Machine-learning estimates, not calculations

## Sc₃InN(110) (Pm-3m) on top of Ag₂F(10-10) (P-3m1)
estimated r2SCAN+rVV10 results
work of separation: 3.5 J/m²

## Au(110) (Fm-3m) on top of HfSi₂(010) (Cmcm)
estimated r2SCAN+rVV10 results
work of separation: 3.1 J/m²

## TbHg(100) (Pm-3m) on top of YSi₂(103) (I4₁/amd)
estimated r2SCAN+rVV10 results
work of separation: 2.4 J/m²

## C2/m Nb2Se(001) on Fm-3m NdSe(100)
estimated r2SCAN+rVV10 results
work of separation: 1.1 J/m²

## V₃B₄(110) (Immm) on top of Ga(001) (Cmce)
estimated r2SCAN+rVV10 results
work of separation: 2.6 J/m²

## GeO₂(100) (P4₂/mnm) on top of InSe(0001) (R3m)
estimated r2SCAN+rVV10 results
work of separation: 0.2 J/m²

## PdGa(100) (P2₁3) on top of TiSi(110) (Pnma)
estimated r2SCAN+rVV10 results
work of separation: 2.4 J/m²

## Ca-terminated CaTiO₃(010) with a CoAl(110) overlayer
estimated r2SCAN+rVV10 results
remark: this method failed a lab check: a work of adhesion's change between two substrates
work of separation: 0.9 J/m²

## Tl(10-11) (P6₃/mmc) on top of NbGe₂(10-10) (P6₂22)
estimated r2SCAN+rVV10 results
work of separation: 1.4 J/m²

## Nb₄N₅(001) (I4/m) on top of V₃S(110) (I-42m)
estimated r2SCAN+rVV10 results
work of separation: 2.4 J/m²

## YRh₂(111) (Fd-3m) on top of Ga(100) (Cmce)
estimated r2SCAN+rVV10 results
work of separation: 3.2 J/m²

## Cmcm YGe(111) on C2/m ZnV2O6(10-1)
estimated r2SCAN+rVV10 results
remark: this method failed a lab check: work of separation
work of separation: 1.8 J/m²

## Pbcn BiVO4(001) on R-3m RbSmSe2(10-14)
estimated r2SCAN+rVV10 results
work of separation: 0.7 J/m²

## Nb₃Pt(100) (Pm-3n) on top of SrRuO₃(010) (Pnma)
estimated r2SCAN+rVV10 results
work of separation: 4.4 J/m²

## CaMoO₄(112) with a Ta(110) overlayer
estimated r2SCAN+rVV10 results
remark: this method failed a lab check: a work of adhesion's change between two substrates
work of separation: 2.1 J/m²

## BaMoO₃(100) (Pm-3m) on top of TiSb₂(112) (I4/mcm)
estimated r2SCAN+rVV10 results
work of separation: 1.7 J/m²

## Li₃PO₄(110) with a CuPd(110) overlayer
estimated r2SCAN+rVV10 results
remark: this method failed a lab check: a work of adhesion's change between two substrates
work of separation: 0.6 J/m²

## Im-3m W(110) on P4/mmm FePt(100)
estimated r2SCAN+rVV10 results
work of separation: 5.1 J/m²

## LiCl(100) (Fm-3m) on top of In₂Ge₂O₇(010) (C2/m)
estimated r2SCAN+rVV10 results
work of separation: 1 J/m²

## WC(11-20) (P-6m2) on top of NbGa₃(001) (I4/mmm)
estimated r2SCAN+rVV10 results
work of separation: 3.8 J/m²

## P-3m1 HfSe2(0001) on Cmcm CaPtO3(010)
estimated r2SCAN+rVV10 results
work of separation: 1 J/m²

## HfH₂(112) (I4/mmm) on top of Bi(01-12) (R-3m)
estimated r2SCAN+rVV10 results
work of separation: 1.6 J/m²

## PdHg(111) (P4/mmm) on top of ZrO₂(111) (Fm-3m)
estimated r2SCAN+rVV10 results
remark: this method failed a lab check: work of separation
work of separation: 0.8 J/m²

## PrN(100) (Fm-3m) on top of Ho₂O₂Se(01-11) (P-3m1)
estimated r2SCAN+rVV10 results
work of separation: 1.2 J/m²

## WB(112) (I4₁/amd) on top of YSi₂(001) (I4₁/amd)
estimated r2SCAN+rVV10 results
work of separation: 2.8 J/m²

## Co₂MnSi(111) (Fm-3m) on top of Co₂FeAl(111) (Fm-3m)
estimated r2SCAN+rVV10 results
work of separation: 6.2 J/m²

## Pm-3m FeRh(110) on Pnma BeAl2O4(010)
estimated r2SCAN+rVV10 results
remark: this method failed a lab check: work of separation
work of separation: 1.5 J/m²

## Al(100) (Fm-3m) on top of KNbO₃(010) (Amm2)
estimated r2SCAN+rVV10 results
remark: this method failed a lab check: work of separation
work of separation: 1 J/m²

## Ag(110) (Fm-3m) on top of Sc₄C₃(110) (I-43d)
estimated r2SCAN+rVV10 results
remark: this method failed a lab check: work of separation
work of separation: 1.8 J/m²

## LaTe(100) (Fm-3m) on top of SrZrO₃(100) (Pm-3m)
estimated r2SCAN+rVV10 results
remark: this method failed a lab check: work of separation
work of separation: 1 J/m²

## Ti₆O(10-10) (P-31c) on top of NbAs(001) (I4₁md)
estimated r2SCAN+rVV10 results
work of separation: 5.5 J/m²

## Pnma Fe3C(010) on F-43m AlAs(110)
estimated r2SCAN+rVV10 results
remark: this method failed a lab check: work of separation
work of separation: 2.2 J/m²